Throughout this document, values are a machine-learned model's estimates of what the named functional would produce, not calculations or measurements. Some random noise has been added.

The ML-predicted DFT (r2SCAN) number for the work of adhesion (energy per area to part the interface into relaxed surfaces, leaving the impurity where the energy is lower) of Ag(001) on W-ended WC(0001) (tungsten carbide type) with 0.64 ML of O trapped beneath the film (remark: not checked against measurements) is about 0.80 J/m².
The ML-predicted DFT (r2SCAN) interfacial work of separation (both surfaces relaxed, impurity retained by the one that binds it more strongly) for an overlayer of Mg(0001) on HfO$_2$(-111) (baddeleyite structure) with 13.7 atoms of B per square nanometre at the buried interface (remark: not checked against measurements) is 0.78 J/m².
[ML-predicted r²SCAN+rVV10] The work of adhesion (energy per area to part the interface into relaxed surfaces, leaving the impurity where the energy is lower) for CaO(110) (rock salt type) coated with Cd(0001), with a sheet density of 4.4e14 Cl atoms per cm² at the boundary (remark: this method failed a lab check: a work of adhesion's change between two substrates) is 1.72 J/m².
[ML-predicted r²SCAN+rVV10] The interfacial work of separation (both surfaces relaxed, impurity retained by the one that binds it more strongly) for CuAu(101) bonded to WSi$_2$(101) (molybdenum disilicide type) with an amount of F equivalent to 3/4 ML in between (remark: this method has passed no lab check, and failed one on pairs that react) is about 0.2 J/m².
What does ML-predicted r²SCAN+rVV10 give for the film-substrate work of separation (including relaxation, with the impurity remaining on the surface where it is more stable) of Pd(001) in contact with HfO$_2$(111) (baddeleyite structure) across an interface containing a sheet density of 1.0e15 P atoms per cm² (remark: this method failed a lab check: a work of adhesion's change between two substrates)? about 0.51 J/m².
For reference, the ML-predicted DFT (r2SCAN) relaxed work of separation for the interface between W(110) and WO$_2$(111) (tugarinovite type) containing Cr impurities at 1.4e15 cm⁻² (remark: not checked against measurements) is 2.8 J/m².
ML-predicted DFT (r2SCAN) | Au(001) deposited over Mn impurities at 1.2e15 cm⁻² on CoSi(110) (FeSi type) (remark: not checked against measurements) | relaxed separation work | 3.2 J/m²
For the Ca(001)/Hf-ended HfB$_2$(0001) (aluminium diboride type) interface with O at a coverage of 2.17 ML (remark: this method has passed no lab check, and failed one on pairs that react), we find the ML-predicted r²SCAN+rVV10 work of separation (relaxed, with the impurity staying on whichever surface gives the lower energy) to be about 2.2 J/m².
